Calculated results with some random noise added

When a complex of silicon substituting for hafnium and a missing hafnium atom in ferroelectric orthorhombic HfO2 is calculated with approximate HSE (remark: the host may rearrange around Si_Hf–v_Hf(0); v_Hf(0) can rearrange into a lower defect; the host may rearrange around v_Hf(0); v_Hf can rearrange into a lower defect), the binding energy (positive if they attract) (between neutral defects) is 1.35 eV.

When Hf on Al's site next to Sc on Al's site in wurtzite AlN (space group P63mc) is calculated with approximate HSE, the binding energy (positive if they attract) (Hf_Al(0) + Sc_Al(0) → Hf_Al–Sc_Al(0)) is 1.01 eV.

When a complex of gallium substituting for silicon and an oxygen interstitial in 4H-SiC (space group P6_3mc, No. 186) is calculated with approximate HSE, the binding energy (positive if they attract) (Ga_Si(-1) + O_i(0) → Ga_Si–O_i(-1)) is -0.22 eV.

We ran approximate HSE on S on Si's site next to interstitial Cl in diamond cubic Si (space group Fd-3m) and found that its binding energy (positive if they attract) (between neutral defects) is 2.47 eV.